Output of a DFT surrogate for known or invented materials

1. MgTe6Br12 (I4_1/a): ML-hybrid DFT (HSE06) predicted energy band gap 1.82 eV
2. Y2Ru3Rh (R-3m), (02-21) surface plane: ML-DFT (r2SCAN) work function φ 3.70 eV
3. Cu3PtGe8 (P2_1/c): ML-r2SCAN+rVV10 predicted energy band gap 0.00 eV
4. KTaO3/Ba0.5Ca0.5Sn0.75Ge0.25O3 heterostructure, strained to Ba0.5Pb0.5ZrO3 (001): an ML model of a dielectric-dependent hybrid + spin-orbit coupling (remark: this method failed a lab check) band offset CBM(Ba0.5Ca0.5Sn0.75Ge0.25O3) − CBM(KTaO3) -0.81 eV
5. K2AuAs (Cmcm), (110) surface plane: ML-r2SCAN+rVV10 surface energy γ 0.41 J m⁻²
6. monolayer phosphorene on CuZn(110): ML-r2SCAN+rVV10 unrelaxed W_sep 1.00 J m⁻²
7. Ti (10-10) contact to monolayer antimonene: ML-r2SCAN+rVV10 unrelaxed W_sep 5.03 J m⁻²
8. tetragonal FeNi (100)/rutile-type RuO2 (100) junction, lattice match 2: ML-r2SCAN+rVV10 (remark: this method failed a lab check) work of separation W_sep 3.27 J m⁻²
9. NaLiSe (Pnma): ML-G0W0 with spin-orbit coupling predicted energy band gap 4.45 eV
10. La(SO4)Cl (P2_1/c): ML-hybrid DFT (HSE06) ε∞ 3.04
11. BaPt2Al (P6_3/mmc): ML-DFT (r2SCAN) shear modulus of elasticity 27.8 GPa
12. TbHfSc2C4 (R3m): ML-DFT (r2SCAN) (remark: 4f levels left out) predicted energy band gap 0.00 eV
13. RbAs (P2_12_12_1): ML-DFT (r2SCAN) shear modulus of elasticity 7.7 GPa
14. AcIn3 (P6_3/mmc), (10-12) surface plane: an ML model of the study of adsorption in HSE06+D4 (starting from r2SCAN's structures) H adsorption energy (HSE06+D4) -0.18 eV
15. SrTaC2 (P4/mmm), (110) surface plane: ML-RPBE RPBE ΔE_ads(*H) -0.94 eV
16. CaSn(AsO4)2 (C2/m), (110) surface plane: an ML model of the study of adsorption in HSE06 (starting from r2SCAN's structures) F adsorption energy (HSE06) 1.65 eV